# Machine-learning estimates for real and hypothetical materials

LuBi3O6 (space group R-3) was studied in ML-r²SCAN, where its electronic dielectric constant equals 5.2. Within ML-r2SCAN+rVV10, amorphous Mg88Na12 oxide (remark: a learned potential made the glass) is found to have a per-atom formation energy of -2.7 eV atom⁻¹. Within ML-r2SCAN+rVV10, a (110)-oriented surface of orthorhombic In3 P1 S3 (space group #31) is found to have an ionization potential of 6.2 eV. Within ML-r2SCAN+rVV10, melt-quenched amorphous Zr₀.₅₄Ti₀.₃₄La₀.₁₂Ox (remark: a learned potential made the glass) is found to have a tensile modulus of 125 GPa. rhombohedral In1 Sb3 Se6 (space group #160) was studied in ML-HSE06, where its estimated E_gap equals 0.5 eV. triclinic Al2 C1 Nb2 O5 S1 (space group #2) was studied in ML-r²SCAN (remark: without LO-TO splitting), where its top zone-centre optical mode equals 980 1/cm. Within ML-HSE06, orthorhombic Ge2 O6 Si1 (space group #58) is found to have an estimated E_gap of 4.8 eV. Within ML-r²SCAN, VZn3Fe4 (space group Pmmm) is found to have a bulk modulus B0 of 130 GPa. Within ML-r2SCAN with HSE06 band edges, Pt₃Sn on a BAs(001) substrate (remark: this method failed a lab check) is found to have a barrier height ΦBn of 1.3 eV. orthorhombic Au1 Ba2 P2 (space group #63) was studied in ML-HSE06, where its estimated E_gap equals 0.0 eV. Within ML-HSE06, rhombohedral Bi2 Hf1 P2 Se2 (space group #160) is found to have an estimated E_gap of 0.4 eV. Within ML-r²SCAN, EuHgZn4 (space group P-6m2) is found to have an estimated E_gap of 0.0 eV. A vacancy on the Si sublattice (VSi) in triclinic Al1 Ca3 S8 Sc1 Si1 (space group #2) (in the growth that favours it most) was studied in ML-r2SCAN+rVV10 with HSE06 band edges (remark: further charges may be stable), where its defect formation enthalpy with the Fermi energy at midgap equals 2.1 eV. melt-quenched amorphous Si₀.₆₆Sr₀.₁₄La₀.₁₂Al₀.₀₈Ox was studied in ML-r2SCAN+rVV10 (remark: a learned potential made the glass), where its tensile modulus equals 68 GPa. tetragonal H12 Mn2 Na3 V2 (space group #81) was studied in ML-r2SCAN+rVV10, where its bulk modulus B0 equals 55 GPa. Within ML-r²SCAN, NiSbTe (space group P21/c) is found to have a bulk modulus B0 of 85 GPa. Within ML-r²SCAN, V13Rh3 (space group Pm-3m) is found to have a bulk modulus B0 of 223 GPa. triclinic Na₂Zr₂O₄(OH)₄·6H₂O (space group #2) was studied in ML-r2SCAN+rVV10, where its heat of formation equals -1.6 eV atom⁻¹. The (120) surface of Ca2RhPtSn4 (space group Amm2) was studied in ML-RPBE, where its E_vac − EF equals 3.6 eV. Within ML-RPBE, a (11-20)-oriented surface of rhombohedral C8 Ho3 Mn4 Ta1 (space group #146) is found to have a RPBE adsorption energy of N of -1.0 eV. Within ML-HSE06, monoclinic F6 H11 N4 O13 P1 (space group #11) is found to have an estimated E_gap of 5.0 eV. Within ML-r2SCAN+rVV10, the (100) surface of MgCd3S4 (space group P-43m) is found to have a surface energy per unit area of 0.8 J/m². Within ML-r²SCAN, a-Co–Zr–P (72 at.% Co, 19 at.% Zr and 9 at.% P) (remark: a learned potential made the glass) is found to have a density of 8.0 g cm⁻³. single-layer MoSSe (Se side down)/Mo(100) was studied in ML-r2SCAN+rVV10 with HSE06 band edges (remark: this method failed a lab check), where its barrier height ΦBn equals 0.8 eV. tetragonal F5 K1 Se1 (space group #129) was studied in ML-HSE06, where its estimated E_gap equals 6.5 eV. Ba3Ni2Po9S6 (space group P21/m) was studied in ML-evGW0, where its estimated E_gap equals 0.5 eV. the ZnSe/GaAs₀.₁₂₅P₀.₆₂₅Sb₀.₂₅ interface, (001) orientation, at the in-plane lattice constant of CdS was studied in ML-HSE06+SOC (remark: this method failed a lab check), where its CBO (GaAs₀.₁₂₅P₀.₆₂₅Sb₀.₂₅ − ZnSe) equals 0.1 eV. Within ML-r2SCAN+U, MnSb2Mo2IrO12 (space group R3m) (remark: without LO-TO splitting) is found to have a top zone-centre optical mode of 847 1/cm. Within ML-HSE06+SOC, the Zn₀.₃₇₅Cd₀.₆₂₅Se/In₀.₄₃₇₅Ga₀.₅₆₂₅As₀.₃₁₂₅Sb₀.₆₈₇₅ interface, (001) orientation, at the in-plane lattice constant of Zn₀.₆₂₅Cd₀.₃₇₅Se (remark: this method failed a lab check) is found to have a VBO (Zn₀.₃₇₅Cd₀.₆₂₅Se − In₀.₄₃₇₅Ga₀.₅₆₂₅As₀.₃₁₂₅Sb₀.₆₈₇₅) of -1.6 eV. rhombohedral Cs1 O3 Pa1 (space group #167) was studied in ML-r2SCANh, where its electronic dielectric constant equals 4.0. Within ML-r²SCAN, melt-quenched amorphous In–Ge–Te–Se (9 at.% In, 27 at.% Ge, 18 at.% Te and 46 at.% Se) (remark: a learned potential made the glass) is found to have a static dielectric constant ε0 of 15. A (110)-oriented surface of monoclinic B1 Pt6 (space group #15) was studied in ML-PBEsol, where its E_vac − EF equals 5.5 eV.